hexagonal Na4Mn3Sn2O9 [No. 185] by ML-HSE06 → lead of parallel spins over the best other order -96 meV per magnetic atom